Throughout this document, values are a machine-learned model's estimates of what the named functional would produce, not calculations or measurements. Some random noise has been added.

The entry for the first-neighbour pair formed by the Se-on-N substitution and one Ta atom in an interstitial position in BN (F-43m) records the estimated HSE06 neutral-pair binding energy as 0.57 eV.
This section concerns the vanadium interstitial at the Zr2Cu (relaxed from COD 1524981)/Si(001) interface (remark: an idealized interface), whose segregation energy per atom (most stable interface position minus a position inside the semiconductor) in estimated r2SCAN is -2.0 eV.
In the estimated r2SCAN description of WC (WC type) on Si(001) with Se substituting for Si at the interface (remark: an idealized interface), the bulk-to-interface segregation energy is -1.5 eV.
The estimated r2SCAN prediction for the dopant segregation energy (best interface site relative to the semiconductor interior, negative if the interface is preferred) of the Te_Si substitutional defect at the interface of Mg2La on Si(111) (remark: an idealized interface) is -1.8 eV.
For reference, the estimated HSE06 pairing energy (isolated neutral defects minus neutral pair, positive if bound) for a pair of adjacent defects in In2O3 comprising a single C atom replacing In and Li at an interstitial site is 0.99 eV.
Using estimated HSE06, we find that the pair dissociation energy (energy needed to split the neutral pair into isolated neutral defects) for the 1NN complex of Au on the W sublattice with Na on the W sublattice in bulk 2H-WSe2 is 0.5 eV.
In the case of a complex of substitutional Sr on the Cd site and interstitial O at nearest-neighbour separation in zinc-blende CdTe (remark: all defects neutral), the pairwise binding energy from estimated HSE06 is about 0.9 eV.
We consider the Cu(111)/zircon-type HfSiO4(100) interface with H impurities at 1.4e15 cm⁻² (remark: not checked against measurements), for which the estimated r2SCAN work of separation is 0.18 J/m2.
With the estimated HSE06 functional, the pairwise binding energy for an extra Pt atom between lattice sites next to Bi on the O sublattice in ZrO2 (P21/c) (remark: all defects neutral) works out to 3.9 eV.
With estimated HSE06, the pairing energy (isolated neutral defects minus neutral pair, positive if bound) for Hf substituting for Si immediately neighbouring the Nb_i defect in SiGe, ordered as zinc blende (the real alloy is random) is 1.16 eV.
This section concerns the As-on-Ge substitution immediately neighbouring Hf occupying one Ge site in SiGe, ordered as zinc blende (the real alloy is random), whose pair binding energy (energy of the isolated neutral defects minus that of the neutral pair) in estimated HSE06 is 0.61 eV.
